# Surrogate-model predictions for materials that may not exist (not calculations)

Compound, Space group, Method, Result
trigonal Cs₃Ni₂HgF₉, P-3m1, ML-r²SCAN with spin–orbit coupling, electronic band gap at the r2SCAN+SOC level 2.75 eV
orthorhombic CrPdB₃, Cmcm, ML-r²SCAN, average interband ε₂ between 800 and 2500 nm 33.6